{"formula": "Cu2(OH)3Cl", "sg": "P21/c", "case": "at 300 K", "xc": "ML-r²SCAN", "median heat-carrier speed [km s⁻¹]": 2.46}
{"formula": "K2CaZn2O4", "sg": "Cmc21, no. 36", "case": "300 K", "xc": "ML-r²SCAN", "median heat-carrier speed [km s⁻¹]": 2.51}
{"formula": "PdCuO3", "sg": "Pnma, no. 62", "case": "300 K", "xc": "ML-r²SCAN", "median heat-carrier speed [km s⁻¹]": 3.10}
{"formula": "La3Gd2In5As10O30", "sg": "Fd-3, no. 203", "case": "300 K", "xc": "ML-r2SCAN+U", "median heat-carrier speed [km s⁻¹]": 2.45}
{"formula": "Ni6FeO7", "sg": "P63/mmc, no. 194", "case": "300 K", "xc": "ML-r2SCAN+U", "median heat-carrier speed [km s⁻¹]": 3.44}
{"formula": "Ca2C", "sg": "Fm-3m, no. 225", "case": "300 K", "xc": "ML-r²SCAN", "median heat-carrier speed [km s⁻¹]": 3.91}
{"formula": "Cs2VO3", "sg": "Cmcm, no. 63", "case": "300 K", "xc": "ML-r2SCAN+U", "median heat-carrier speed [km s⁻¹]": 2.31}
{"formula": "Co4CuSb2Br2O7", "sg": "Amm2", "case": "at 300 K", "xc": "ML-r2SCAN+U", "median heat-carrier speed [km s⁻¹]": 2.05}